Output of a DFT surrogate for real and hypothetical materials (not first-principles results):

formula; space group; functional; orientation-averaged linear expansion coefficient α(300 K) [×10⁻⁶ K⁻¹]
Mg2Pd; I4/mmm; ML-r2SCAN; 17
Ga2S3; Fddd; ML-r2SCAN; 13